{"formula": "P4/nmm praseodymium oxyiodide (001)/F-43m YNiBi(100) stack", "xc": "ML-r²SCAN+rVV10 with HSE06 band edges", "remark": "4f levels left out", "valence band lineup (PrOI measured from YNiBi) [eV]": -3.7}
{"formula": "P6₃/mmc lithium arsenide (0001)/Cmcm Ta₃As₅(001) stack", "xc": "ML-r²SCAN+rVV10 with HSE06 band edges", "valence band lineup (Li₃As measured from Ta₃As₅) [eV]": 0.0}
{"formula": "F-43m lithium zinc phosphide (110)/P6₃/mmc silver aluminate (10-10) stack, fit 2", "xc": "ML-r²SCAN+rVV10 with HSE06 band edges", "valence band lineup (LiZnP measured from AgAlO₂) [eV]": 2.0}
{"formula": "Pnma strontium carbonate (101)/Pnma Cd₂GeAs₄(001) stack", "xc": "ML-r²SCAN+rVV10 with HSE06 band edges", "valence band lineup (SrCO₃ measured from Cd₂GeAs₄) [eV]": -2.8}
{"formula": "R-3c alumina(11-23)/Fm-3m potassium bromide (100) stack", "xc": "ML-r²SCAN+rVV10 with HSE06 band edges", "valence band lineup (Al₂O₃ measured from KBr) [eV]": -0.4}
{"formula": "I4/mmm K₂HgO₂(001)/F-43m beryllium sulfide (110) stack", "xc": "ML-r²SCAN+rVV10 with HSE06 band edges", "valence band lineup (K₂HgO₂ measured from BeS) [eV]": 2.7}
{"formula": "P6₃/mmc molybdenum diselenide (0001)/Cmc2₁ Rb₂Se₃(100) stack", "xc": "ML-r²SCAN+rVV10 with HSE06 band edges", "valence band lineup (MoSe₂ measured from Rb₂Se₃) [eV]": 0.2}
{"formula": "P63/mmc InGaO3(11-20) on Fm-3m Rb2Te(110)", "xc": "ML-r²SCAN+rVV10 with HSE06 band edges", "valence band lineup (InGaO₃ measured from Rb₂Te) [eV]": -2.0}